Estimates from a network trained on simulations for materials that may not exist (not calculations):

At the ML-r²SCAN+rVV10 level, AsHS2 (space group P4/mmm, No. 123) shows an electron effective mass of 0.27 m₀.

According to ML-r²SCAN+U, Ba3U2LaS9 (space group P-3m1, No. 164) has an electron effective mass of 5 m₀.

According to ML-r²SCAN+U, Sr2CrNbO6 (space group C2/m, No. 12) has an electron effective mass of 0.7 m₀.

According to ML-r²SCAN+rVV10, C16H13BrFP3O2S (space group P-1) has an electron effective mass of 6 m₀.